Estimated by a model fitted to DFT

We ran estimated r²SCAN+rVV10 on cubic ThN (111) on an orthorhombic Nb2C (201) substrate and found that its work of interfacial separation is 3.39 J/m2.
When rhombohedral InF3 (01-12) on a tetragonal MgF2 (100) substrate is calculated with estimated r²SCAN+rVV10, the work of interfacial separation is 0.98 J/m2.
When Pm-3m LaCd(110) on Pm-3m SrHg(100) is calculated with estimated r²SCAN+rVV10, the work of interfacial separation is 1.53 J/m2.
When α-Mg3Sb2 (0001) on a PbFCl-type CaHBr (001) substrate is calculated with estimated r²SCAN+rVV10, the work of interfacial separation is 0.26 J/m2.
We ran estimated r²SCAN+rVV10 on orthorhombic Ir2Si (001) on a β′-TaRu (101) substrate and found that its work of interfacial separation is 4.76 J/m2.
We ran estimated r²SCAN+rVV10 on tetragonal BaNb4O6 (001) on a fcc Ag (111) substrate and found that its work of interfacial separation is 1.14 J/m2.
When orthorhombic RuGa2 (111) on an orthorhombic GeSe (100) substrate is calculated with estimated r²SCAN+rVV10, the work of interfacial separation is 1 J/m2.
When tetragonal MoO2 (100) on a B2 VTc (110) substrate is calculated with estimated r²SCAN+rVV10, the work of interfacial separation is 3.45 J/m2.
We ran estimated r²SCAN+rVV10 on cubic ZrMo2 (110) on a trigonal Ti3O (10-11) substrate and found that its work of interfacial separation is 4.17 J/m2.
We ran estimated r²SCAN+rVV10 on cubic LaSb (100) on a tetragonal PbClF (001) substrate (remark: this method failed a lab check: work of separation) and found that its work of interfacial separation is 0.3 J/m2.
We ran estimated r²SCAN+rVV10 on bcc Na (110) on a triclinic CaGe2O5 (010) substrate (remark: this method failed a lab check: work of separation) and found that its work of interfacial separation is 0.74 J/m2.
When orthorhombic Y4C5 (100) on a PuBr3-type DyCl3 (001) substrate is calculated with estimated r²SCAN+rVV10 (remark: this method failed a lab check: work of separation), the work of interfacial separation is 1.17 J/m2.